Surrogate-model predictions

- InGaZnO4 in P2/m, As substituting for Zn next to a Sn atom occupying a Ga site, an ordered alloy: estimated HSE06 neutral binding energy -0.27 eV
- BN in F-43m, C_N-Mg_B pair: ML-predicted HSE06 (remark: shallow levels aren't counted) ε(-1/-2) referenced to the valence band edge 2.93 eV
- zinc-blende GaAs, As vacancy immediately neighbouring substitutional Ca on the Ga site: ML-predicted HSE06 neutral complex dissociation energy 2.15 eV
- 4H-silicon carbide, complex of Si-site Zn and Si-site vanadium: estimated HSE06 hybrid DFT binding energy E_b for vanadium(Si)^1+ + Zn(Si)^2- -> (vanadium(Si)-Zn(Si))^1- (energy cost of separating the pair) 1.3 eV
- bulk 2H-WSe2, Mg_W substitutional defect in the first coordination shell of the Se monovacancy: ML-estimated HSE06 (remark: shallow levels aren't counted) (-2/-3) level measured from the valence band maximum 1.08 eV
- bixbyite In2O3, Na_In substitutional defect directly beside substitutional Ca on the In site: ML-HSE06 (remark: shallow levels aren't counted) -1/-2 thermodynamic level (from VBM) 1.49 eV
- alpha-quartz SiO2 in P3221, one Na atom in an interstitial position in the first coordination shell of one Te atom in place of a host O atom: ML-estimated HSE06 (remark: shallow levels aren't counted) CBM-referenced depth of ε(+1/-1) 1.72 eV
- monoclinic HfO2, Co atom at an interstitial site beside N replacing an O atom: ML-predicted HSE06 association energy for N_O(+5) + Co_i(+3) → N_O–Co_i(+8) -2.35 eV